RbAg2SbS4 [P3221] by ML-r2SCAN meta-GGA -> static relative permittivity 9
Hg$_{0.6875}$Cd$_{0.0625}$Mg$_{0.25}$S$_{0.6875}$Te$_{0.3125}$/CdS$_{0.625}$Te$_{0.375}$ heterojunction on ZnTe(110) by ML-HSE06 + spin-orbit coupling (remark: this method failed a lab check) -> conduction band offset (CdS$_{0.625}$Te$_{0.375}$ relative to Hg$_{0.6875}$Cd$_{0.0625}$Mg$_{0.25}$S$_{0.6875}$Te$_{0.3125}$) 0.6 eV
Ni(111)/MgB$_{2}$(10$\bar{1}$1) stack by ML-r2SCAN+rVV10 (remark: this method failed a lab check) -> work of separation 3.6 J m⁻²
lanthanum cobalt germanide (LaCo$_{2}$Ge$_{2}$) [I4/mmm], (001) slab by ML-RPBE -> DFT (RPBE) adsorption energy for N* -0.2 eV
Al$_{0.25}$Ga$_{0.75}$As/Al$_{0.3125}$Ga$_{0.6875}$P$_{0.625}$Sb$_{0.375}$ heterojunction on Al$_{0.5625}$Ga$_{0.4375}$As(001) by ML-HSE06 + spin-orbit coupling (remark: this method failed a lab check) -> conduction band offset (Al$_{0.3125}$Ga$_{0.6875}$P$_{0.625}$Sb$_{0.375}$ relative to Al$_{0.25}$Ga$_{0.75}$As) 0.1 eV
(010) BaO$_{2}$P$_{9}$ surface [C2/c], from the bulk band edges by ML-HSE06 hybrid DFT -> IP 5.1 eV
Sr2Ge3Te8 [P21/c] by ML-r2SCAN0 -> predicted band gap 1.6 eV
Zn3Si4Sb3 [Imm2], (011) surface by ML-r2SCAN meta-GGA -> surface energy γ 0.6 J m⁻²
Pb(SO4)F2 [P21/c], (011) surface, from the bulk band edges by ML-HSE06 hybrid DFT -> IP 10.3 eV
Sn2SeS [Pmc21], N on Se's site by ML-HSE06 hybrid DFT (remark: further charges may be stable) -> (0/-1) defect level above the top of the valence band 0.0 eV
Pd3B2 [P21/m], (112) surface by ML-r2SCAN meta-GGA -> surface energy γ 1.4 J m⁻²
Fr2PaTl4InTe4S2 [P-1] by ML-r2SCAN+rVV10 -> predicted band gap 1.0 eV
Ba$_{3}$GeO [Imma], V$_{O}$[0], O-rich by ML-r2SCAN meta-GGA -> formation energy 6.7 eV
CaAgSF [R$\bar{3}$m] by ML-r2SCAN+rVV10 -> compression modulus 78 GPa
Ge$_{33}$Al$_{8}$Te$_{59}$ glass by ML-r2SCAN+D3 (remark: a learned potential made the glass) -> per-atom formation energy 0.0 eV/atom
(010) MnSnGeO$_{4}$ surface [Pmc2$_{1}$], from the bulk band edges by ML-HSE06 hybrid DFT -> IP 5.8 eV